Surrogate-model predictions for real and hypothetical materials (not calculations).

At the ML-PBEsol level, the (211) surface of BaAgN in P42/mmc shows a vacuum work function of 2.63 eV.
According to ML-r2SCAN, the (20-21) surface of Ti3Si5 in P-62m has a vacuum work function of 4.33 eV.
At the ML-r2SCAN+rVV10 level, a (102) slab of Sc2RhSn3 in Fmmm shows a vacuum work function of 4.15 eV.
At the ML-r2SCAN level, a (0001) slab of La3Ni2Ca3 in P-3 shows a vacuum work function of 2.76 eV.
According to ML-PBEsol, a (111) slab of Y4ZnIn in P4/mmm has a vacuum work function of 3.37 eV.
According to ML-r2SCAN+rVV10, the (110) surface of Zn in Cmce has a vacuum work function of 4.35 eV.
According to ML-r2SCAN, the (111) surface of Al4ZnIn4GaGe10 in P4/mmm has a vacuum work function of 4.30 eV.
According to ML-PBEsol, a (111) slab of VPd6Al in P4/mmm has a vacuum work function of 4.69 eV.
According to ML-r2SCAN, the (101) surface of ZrRu2Ge2 in I4/mmm has a vacuum work function of 4.49 eV.
At the ML-r2SCAN level, a (223) slab of Ti3Zn4Sn4Ir in P-1 shows a vacuum work function of 4.31 eV.
According to ML-r2SCAN+D4, a (10-1) slab of GaTe3 in P21/m has a vacuum work function of 4.73 eV.
At the ML-r2SCAN level, a (20-21) slab of LaIr3 in P63/mmc shows a vacuum work function of 3.77 eV.